Learned estimates of DFT results (not simulated directly):

compound & space group & case & functional & remark & result \\
\hline
Pb$_3$Sn & P-4m2 & (112) surface plane & an ML model of the study of adsorption in HSE06+D4 (starting from r²SCAN's structures) & - & ΔE_H* (HSE06+D4) 0.25 eV \\
Y$_2$Ni$_3$IrSi$_4$ & P-4m2 & - & ML-r2SCAN & - & elastic shear modulus 87 GPa \\
IrO$_2$–AlAs (001) interface & - & - & ML-r2SCAN & - & interface energy per unit area -4.68 J/m² \\
Li6SbN & Cmme & N vacancy & ML-r²SCAN+rVV10 with HSE06 band edges & further charges may be stable & (0/-) thermodynamic transition level above the valence band edge 1.86 eV \\